Neural-network predictions (not calculations)

Crystal  Symmetry  Method  Reflectivity at 633 nm [%]
ordered Ta₂.₅Nb₂.₅GaIr₄  P4/mmm, No. 123  ML-r2SCAN  53
lanthanum scandium telluride La₂Sc₃Te₆  C2/m, No. 12  ML-r2SCAN  23
magnesium scandium niobium nitride Mg₃Sc₁₂Nb₃N₁₃  F-43m, No. 216  ML-r2SCAN  44
magnesium boride Mg₂B  R3m, No. 160  ML-r2SCAN  82